{"compound": "Ru₃Ta/amorphous ZrO₂", "method": "ML-r²SCAN", "remark": "a learned potential made the glass; this method failed a lab check", "effective work function [eV]": 4.28}
{"compound": "Ru₃Pt/amorphous HfO₂, with 7 O/nm² at the interface", "method": "ML-r²SCAN", "remark": "a learned potential made the glass; this method failed a lab check", "effective work function [eV]": 5.76}
{"compound": "crystalline Ti3Hf on amorphous Al2O3 with 2 O/nm² between them", "method": "ML-r²SCAN", "remark": "a learned potential made the glass; this method failed a lab check", "effective work function [eV]": 3.60}
{"compound": "Ga₃Ir/amorphous ZrO₂", "method": "ML-r²SCAN", "remark": "a learned potential made the glass; this method failed a lab check", "effective work function [eV]": 3.87}